Crystal	Symmetry	Method	E<sub>form</sub> [eV atom⁻¹]
CaAl2O4	Pnma	ML-r2SCAN+rVV10	-3.42
Sc<sub>7</sub>As<sub>3</sub>S<sub>6</sub>	P3m1, no. 156	ML-r2SCAN+rVV10	-1.94
NaFeAs<sub>2</sub>O<sub>7</sub>	P2<sub>1</sub>/c, no. 14	ML-r2SCAN+rVV10	-1.61
BaCu<sub>3</sub>Mn<sub>4</sub>O<sub>12</sub>	Im-3, no. 204	ML-r2SCAN+U	-1.67
Rh<sub>6</sub>CuSn	P4/mmm, no. 123	ML-r2SCAN meta-GGA	-0.09
ordered La<sub>3</sub>Y<sub>3</sub>Al<sub>0.5</sub>In<sub>0.5</sub>Bi<sub>2</sub>	P-62m, no. 189	ML-r2SCAN+rVV10	-0.74
TiNi2Zn	Pmmm	ML-r2SCAN meta-GGA	-0.36
Cu<sub>3</sub>GeI<sub>2</sub>F<sub>6</sub>	P-1, no. 2	ML-r2SCAN+U	-1.60